Estimates, from a fitted model

ML-estimated E_g [eV]
Sm4Se2.7Te0.3O4: 1.89
K3CoBi4: 0.24
GaSe0.03N0.97: 3.05
ZrPCl: 1.40
Li1.7Cs0.3TeWO6 (space group P21/c): 3.93
Y0.99Eu0.01PO4: 8.57
Cu0.03Ni0.97Br2: 2.69
POI: 2.88
Cs3Sb0.25Bi1.75Cl9: 3.01
Rb4Hf3Te14: 0.94
Eu4Sb6Pb9Se6S24: 1.05
Ge0.8Zr0.2O2 (space group I41/amd): 5.00
BaTiN2: 1.64
Lu3CrO6: 3.32
In4O5: 1.69
Rb2SnBr5.74I0.26: 2.56
CsNd0.05In0.95Te2: 1.93
Sr2CeSbO6: 2.38
Ca2Zn10Ta3N13: 2.39
Ge0.5Sn0.5S: 1.37
Rb4Ge3PbI12: 1.51
Eu2ZnSi2S6O: 2.60
Rb2InAgI6: 1.78
BaNdAgTe2Se: 1.56
ZnCdO2 (space group P63mc): 2.39
NaLiRuO3: 0.18
Mn2CoCl2O2: 3.67
TlSc(SeN3)2: 2.44
AgBe2InSe4: 2.22
Li2NiSn3Te8: 0.29
LuFe2Br4: 2.12
Cs2Ba(SiSe3)2: 3.00